crystal, symmetry, case, theory, result
(011) MnFe6Ge6 surface, Immm, -, ML-RPBE, CO adsorption energy (RPBE) -1.38 eV
Pa4PuO10, R-3m, (01-18) surface, ML-RPBE, Ead of O using RPBE -0.84 eV
(0001) Mg3Ba surface, P63/mmc, -, an ML model of the study of adsorption in HSE06+D4 (starting from r2SCAN's structures), hydrogen adsorption energy E_ads at the HSE06-D4 level -0.55 eV
(011) Al4Co21Sn2 surface, Fddd, -, ML-RPBE, OH adsorption energy (RPBE) -0.45 eV
(0001) Ti3V2Si3 surface, P63/mcm, -, ML-RPBE, OH adsorption energy (RPBE) -2.09 eV
Mg4Cu5Sn3Pd3, I-4, (110) surface, ML-RPBE, Ead of H using RPBE -0.16 eV
(211) CdPt3O4 surface, Pm-3n, -, ML-RPBE, CO adsorption energy (RPBE) -1.85 eV
(110) HfTaGa8 surface, Pmma, -, ML-r2SCAN, ΔE_H* (r2SCAN) -0.43 eV
(001) Nb3Ge surface, P42/n, -, ML-RPBE, Ead of H using RPBE -0.92 eV
(130) Ti4GaC2 surface, Cmcm, -, an ML model of the study of adsorption in HSE06+D4 (starting from r2SCAN's structures), hydrogen adsorption energy E_ads at the HSE06-D4 level -1.41 eV
(10-17) Bi2AsTe surface, R-3m, -, "ML-BEEF-vdW, on RPBE's structures", E_ads(H) from BEEF-vdW 0.37 eV
(210) Ti10GaGeN3 surface, F-43m, -, ML-RPBE, NH adsorption energy (RPBE) -1.94 eV
(001) ZrHfN surface, P4/nmm, -, ML-RPBE, Ead of O using RPBE -1.32 eV
(1-10) Ca5As2 surface, P-1, -, ML-r2SCAN, OH adsorption energy using the regularized-restored SCAN (r²SCAN) functional -2.92 eV
(001) Ba4CaZnSnWO11 surface, P-1, -, an ML model of the study of adsorption in HSE06+D4 (starting from r2SCAN's structures), oxygen adsorption energy E_ads at the HSE06-D4 level 2.35 eV
(210) AlNiSi surface, Pnma, -, ML-RPBE, CO adsorption energy (RPBE) -0.89 eV
Ca4V9C19, Cmmm, (111) surface, ML-RPBE, CO adsorption energy (RPBE) -1.38 eV
Ni2Te3O8, C2/c, (111) surface, an ML model of the study of adsorption in HSE06 (starting from r2SCAN's structures), NH3 adsorption energy (HSE06) -0.96 eV
CuTl2GeS2, Cc, (010) surface, ML-RPBE, Ead of H using RPBE 0.49 eV
(11-21) LaRhPd surface, P-62m, -, an ML model of the study of adsorption in HSE06 (starting from r2SCAN+D4's structures), CO adsorption energy (HSE06) -2.47 eV
(210) VCr2Ge surface, P42/mmc, -, an ML model of the study of adsorption in HSE06+D4 (starting from r2SCAN's structures), OH adsorption energy (HSE06+D4) -1.84 eV
(001) Ba3Al2O6 surface, I4/mmm, -, an ML model of the study of adsorption in HSE06+D4 (starting from r2SCAN's structures), hydrogen adsorption energy E_ads at the HSE06-D4 level 0.56 eV
(40-41) La6CoRh2Pd surface, R3, -, ML-RPBE, OH adsorption energy (RPBE) -1.93 eV
Ru5Au4Al, P2/m, (001) surface, ML-RPBE, Ead of H using RPBE 0.22 eV
(001) NiCu8Sn3 surface, Pc, -, "ML-BEEF-vdW, on RPBE's structures", E_ads(H) from BEEF-vdW -0.20 eV
(100) Ta2P3 surface, Pnma, -, ML-RPBE, Ead of O using RPBE -0.69 eV
(112) Ti3FeAs2 surface, Pmc21, -, ML-r2SCAN, OOH adsorption energy using the regularized-restored SCAN (r²SCAN) functional 1.51 eV
(103) FeZn2Ga surface, Immm, -, an ML model of the study of adsorption in HSE06+D4 (starting from r2SCAN+rVV10's structures), hydrogen adsorption energy E_ads at the HSE06-D4 level -0.36 eV
CuTi3, Pm-3m, (211) surface, ML-r2SCAN, ΔE_C* (r2SCAN) -0.32 eV
(20-21) Nb4GaFe3 surface, P63/mmc, -, an ML model of the study of adsorption in HSE06 (starting from r2SCAN's structures), HSE06 ΔE_ads(H) -1.09 eV
(015) Pt7Ru3 surface, Amm2, -, an ML model of the study of adsorption in HSE06+D4 (starting from r2SCAN+rVV10's structures), CO adsorption energy (HSE06+D4) -2.32 eV
(001) CsPrMnO3 surface, C2/m, -, ML-RPBE, Ead of N using RPBE 1.65 eV